Surrogate-model predictions

1. ZnO, Sn_Zn–N_i center: ML-hybrid DFT (HSE06) binding energy (positive if they attract) (Sn_Zn(+2) + N_i(0) → Sn_Zn–N_i(+2)) 0.18 eV
2. GaAs, S_As–Cr_i center: ML-estimated hybrid DFT (HSE06) binding energy (positive if they attract) (between neutral defects) 0.35 eV
3. monoclinic ZnGaInO4 [P2/m], Re_In–Zn_Ga center, ordered arrangement of the alloy atoms: estimated hybrid DFT (HSE06) binding energy (positive if they attract) (Re_In(+4) + Zn_Ga(-1) → Re_In–Zn_Ga(+3)) 1.17 eV
4. theta-Al2O3 [C2/m], Cu_Al–Hf_Al center: ML-predicted hybrid DFT (HSE06) (remark: shallow levels aren't counted) transition level above valence band (-2/-3) 6.53 eV
5. bixbyite In2O3 [Ia-3], Fe_i–N_i center: ML-estimated hybrid DFT (HSE06) binding energy (positive if they attract) (Fe_i(+1) + N_i(0) → Fe_i–N_i(+1)) 1.42 eV
6. MgO, B_Mg–Ca_Mg center: ML-hybrid DFT (HSE06) binding energy (positive if they attract) (B_Mg(0) + Ca_Mg(0) → B_Mg–Ca_Mg(0)) 0.32 eV
7. 4H-SiC, Mg_Si–Co_i center: ML-predicted hybrid DFT (HSE06) binding energy (positive if they attract) (Fermi level at the conduction band's bottom) 1 eV
8. AlN, As_N–Ca_Al center: ML-predicted hybrid DFT (HSE06) binding energy (positive if they attract) (between neutral defects) 1.04 eV